The numbers that follow are not calculations or measurements: all are machine-learned estimates of what the specified method would give. Some random noise has been added.

Question: For the Ca(001)/WC-terminated W₂C(110) (ζ-Fe2N type) boundary decorated with an amount of fluorine equivalent to 1.75 ML (remark: not checked against measurements), what is the work of separation in estimated DFT (r2SCAN)? Answer: 2.3 J m-2.
Estimated DFT (r2SCAN) puts the segregation energy (energy change on moving the dopant from inside the semiconductor to its most stable interface site) for gold at an interstitial site at the boundary between Ge(111) and a film of TiSi (remark: an idealized interface) at -2.7 eV.
The binding energy of the complex (> 0 is attractive) for neutral defects for a Si–Cr defect pair (Si_S–Cr_i) in cubic zinc monosulfide, according to estimated hybrid DFT (HSE06), is 4.50 eV.
Q: What is the estimated r2SCAN+rVV10 relaxed work of adhesion for the Ga(010)/ZrO₂(110) (polar orthorhombic hafnia structure) junction incorporating 4.5 atoms/nm² of magnesium (remark: this method failed a lab check: a work of adhesion's change between two substrates)? A: 1.71 J m-2.
For a system consisting of the fluorine-carbon pair (F_{O}–Cᵢ) in corundum (Al₂O₃), the estimated hybrid DFT (HSE06) complex binding energy (energy cost of separating the pair) for neutral defects is about 3.12 eV.
The estimated DFT (r2SCAN) interface segregation energy (referenced to the dopant inside the semiconductor, negative if the best interface site attracts it) for an extra tantalum atom between lattice sites at the Si(001) face beneath a layer of HfH₂ (relaxed from COD 2310961) (remark: an idealized interface) is about -1.3 eV.
When the Ag(001)/ZrO₂(101) (tetragonal zirconia structure) interface with carbon at an areal density of 10.3 nm^-2 (remark: not checked against measurements) is treated with estimated DFT (r2SCAN), the work of separation is about 0.4 J m-2.
Density functional theory with estimated r2SCAN+rVV10 puts the separation energy per unit area (after relaxation, impurity kept on the side that minimizes the energy) for a layer of Rh(001) on a substrate of O-terminated PdCoO₂(0001) (delafossite type) with chlorine at 8.5 atoms per nm² sandwiched between them (remark: this method has passed no lab check, and failed one on pairs that react) at 0.4 J m-2.
When a monovacancy with four In substituted in its first shell in diamond-cubic germanium after capturing the Fe_i defect is treated with estimated hybrid DFT (HSE06), the trap binding energy (last interstitial only, all species neutral, positive if trapped) is about 1.75 eV.
Our estimated r2SCAN+rVV10 estimate of the relaxed adhesion energy (work per area to split the interface, minimized over which surface keeps the impurity) for the La(111)/W-terminated WC(0001) (tungsten carbide type) interface after the addition of 12.5 atoms/nm² of magnesium (remark: this method has passed no lab check, and failed one on pairs that react) is about 1.9 J m-2.
Property: separation energy per unit area (after relaxation, impurity kept on the side that minimizes the energy); system: the Ru(0001)-on-BaO-terminated BaZrO₃(001) (cubic perovskite type) interface carrying chromium at a dose of 8.5e14 cm^-2 (remark: not checked against measurements); estimated DFT (r2SCAN) value: 1.7 J m-2.
The estimated hybrid DFT (HSE06) prediction for the incremental interstitial binding energy of interstitial lithium trapped by a vacancy decorated with one B on adjacent substitutional sites in diamond-cubic germanium (remark: all defects neutral) is 2.0 eV.
The predicted relaxed film-substrate work of separation for Au(001) deposited over 2.8 atoms/nm² of fluorine on Pd₂Si(112̄1) (Fe2P type) (remark: not checked against measurements), using estimated DFT (r2SCAN), is 1.0 J m-2.
The relaxed work of separation (impurity left on the energetically preferred surface) that estimated r2SCAN+rVV10 assigns to the Re(0001)/YVO₄(100) (zircon type) stack with sulfur at 11.2 atoms per nm² between the layers (remark: this method failed a lab check: a work of adhesion's change between two substrates) is about 0.5 J m-2.
Our estimated hybrid DFT (HSE06) estimate of the binding energy of the complex (neutral defects, positive = bound) for a N–Re defect pair (N_i–Re_Ge) in zinc-blende Si0.5Ge0.5 (alloy in an ordered configuration) is 1.8 eV.
